Estimated by a model fitted to DFT

Formula	Case	Method	Remark	Result
2H-AlN	Y at an Al site beside substitutional O on the N sublattice	ML-HSE06	shallow levels aren't counted	thermodynamic charge transition level (0/-1) from the valence band 4.95 eV
monoclinic HfO2	first-neighbour pair formed by an extra F atom between lattice sites and an interstitial Mn atom	ML-predicted HSE06	shallow levels aren't counted	energy of the +2/+1 transition above the valence band top 2.19 eV